Estimated by a model fitted to DFT

At the ML-r2SCAN+rVV10 level, tetragonal Ba₂Nb₅O₉(001) deposited on tetragonal Fe₂B(101) shows a work of separation of 2.26 J/m².
At the ML-r2SCAN+rVV10 level, tetragonal Pd₄S(100) deposited on cubic RhSi(111) shows a work of separation of 3.77 J/m².
At the ML-r2SCAN+rVV10 level, Fd-3m ZnAl2O4(100) on I4/mmm Sr2TiO4(001) shows a work of separation of 1.8 J/m².
At the ML-r2SCAN+rVV10 level, TaN(101̄0) [P6̄m2] deposited on cubic RbAu(100) (remark: this method failed a lab check: work of separation) shows a work of separation of 0.65 J/m².
According to ML-r2SCAN+rVV10, bcc Cr(111) deposited on cubic Ir(111) has a work of separation of 5.16 J/m².
At the ML-r2SCAN+rVV10 level, Pm-3m ThRh3(110) on C2/c Li3TaO4(001) (remark: this method failed a lab check: work of separation) shows a work of separation of 1.69 J/m².
According to ML-r2SCAN+rVV10, Pb(111) deposited on N-terminated Ti₃AlN(001) (antiperovskite type) (remark: this method has passed no lab check, and failed one on pairs that react) has a work of separation of 1.41 J/m².
At the ML-r2SCAN+rVV10 level, CuZn(110) deposited on Si₃N₄(101̄0) (α-silicon nitride structure) (remark: this method failed its lab check) shows a work of separation of 2.1 J/m².
According to ML-r2SCAN+rVV10, tetragonal AgAlSe₂(101) deposited on orthorhombic YCuS₂(100) has a work of separation of 0.51 J/m².
At the ML-r2SCAN+rVV10 level, cubic Mo₃Si(100) deposited on tetragonal Nb₃Si₂(100) shows a work of separation of 4.66 J/m².
According to ML-r2SCAN+rVV10, Pnma Co2Si(101) on P-3m1 Ta2C(01-11) has a work of separation of 4.78 J/m².
According to ML-r2SCAN+rVV10, 1T-PdTe₂(0001) deposited on hexagonal WC(101̄0) has a work of separation of 1.29 J/m².
According to ML-r2SCAN+rVV10, hexagonal WN(101̄0) deposited on tetragonal Ba₃TiS₅(001) (remark: this method failed a lab check: work of separation) has a work of separation of 1.18 J/m².
At the ML-r2SCAN+rVV10 level, P6/mmm BaAg5(11-21) on P21/c Bi2O3(010) (remark: this method failed a lab check: work of separation) shows a work of separation of 0.78 J/m².
According to ML-r2SCAN+rVV10, AgMg(110) deposited on HfO₂(001) (baddeleyite structure) (remark: this method failed a lab check: a work of adhesion's change between two substrates) has a work of separation of 1.19 J/m².
According to ML-r2SCAN+rVV10, P-31c Ti3O(10-11) on I4/mmm TiGa3(001) has a work of separation of 3.5 J/m².